Surrogate-model predictions

At the ML-r²SCAN+rVV10 level, P6/mmm FeSn(10-10) on Pnma IrGe(101) shows a work of separation per unit area of 2.4 J/m2.
At the ML-r²SCAN+rVV10 level, W(100) [Pm-3n] covered by CrB(111) [Cmcm] shows a work of separation per unit area of 5.62 J/m2.
According to ML-r²SCAN+rVV10, Hf2N2S(0001) [P-3m1] covered by YI3(0001) [R-3] has a work of separation per unit area of 0.27 J/m2.
At the ML-r²SCAN+rVV10 level, RbErS2(10-11) [R-3m] covered by Al(110) [Fm-3m] (remark: this method failed a lab check: work of separation) shows a work of separation per unit area of 0.67 J/m2.
At the ML-r²SCAN+rVV10 level, Ba3As2O8(0001) [R-3m] covered by TiS2(0001) [P-3m1] shows a work of separation per unit area of 0.32 J/m2.
According to ML-r²SCAN+rVV10, Rb2HgO2(001) [I4/mmm] covered by ZnAl2Te4(100) [I-4] has a work of separation per unit area of 0.2 J/m2.
At the ML-r²SCAN+rVV10 level, ZnO(10-10) [P63mc] covered by HfSi(210) [Pnma] (remark: this method failed a lab check: work of separation) shows a work of separation per unit area of 1.94 J/m2.
At the ML-r²SCAN+rVV10 level, Ti8C5(01-12) [R-3m] covered by NbRh3(100) [Pm-3m] shows a work of separation per unit area of 4.17 J/m2.